{"compound": "Bi2Mg2Sr", "space_group": "C2/m", "system": "calculated at 300 K", "method": "ML-r2SCAN+rVV10", "median mean free path of heat-carrying phonons [nm]": 25.2}